Properties predicted by machine learning for known or invented materials.

With ML-r2SCAN+rVV10 with HSE06 band edges, we obtain for a carbon-on-antimony substitution (CSb) in KSb [P2₁/c] (remark: further charges may be stable) a (0/1−) charge transition level above the VBM of 1.00 eV. Calculations on a molybdenum-on-oxygen substitution (MoO) in SrO [Fm3̄m] with ML-r2SCAN with HSE06 band edges (remark: further charges may be stable) yield a (0/1−) charge transition level above the VBM of 3.76 eV. With ML-r2SCAN with HSE06 band edges, we obtain for N vacancy in BeGeN2 [I-42d] (remark: further charges may be stable) a (0/1−) charge transition level above the VBM of 3.77 eV. Calculations on Si on Gd's site in BaZn(GdO3)F [P-6] with ML-HSE06 (remark: further charges may be stable) yield a (0/1−) charge transition level above the VBM of 3.96 eV.